| Compound | Symmetry | Functional | Single-crystal elastic constant C11 [GPa] |
|---|---|---|---|
| tetragonal RhSrSi5 | P4/mmm | ML-r2SCAN | 174 |
| Ag3AuPd4 | I4/mmm | ML-r2SCAN | 209 |
| CaZn4 | Cmcm | ML-r2SCAN | 86 |
| monoclinic La4Sb2AsN | P2/m | ML-r2SCAN+rVV10 | 103 |
| tetragonal Ga2Ru3Mg | P4/mmm | ML-r2SCAN | 282 |
| triclinic KLi6Ti3As8Rh4 | P-1 | ML-r2SCAN | 101 |
| tetragonal AlGaZr4 | P4/mcc | ML-r2SCAN | 166 |
| orthorhombic Pd2RuBa4O10 | Cmc2_1 | ML-r2SCAN | 149 |
| tetragonal MgFe3Ta4 | P4/mmm | ML-r2SCAN | 279 |
| rhombohedral AuPd2CoLa6 | R3 | ML-r2SCAN | 57 |
| triclinic Zn4Ba3 | P-1 | ML-r2SCAN | 34 |
| monoclinic InK3S3 | P2_1/m | ML-r2SCAN | 34 |